Machine-learning estimates, not calculations

Q: What does ML-predicted HSE give for migration of the Si interstitial in hexagonal lanthana (space group P-3m1) (q=+2)?
A: The migration barrier is 1.56 eV.

Task: estimate the ML-estimated r²SCAN result for P migration by the interstitial mechanism in HfO2 (space group P21/c) (monoclinic, charge +3).
Answer: migration barrier 2.65 eV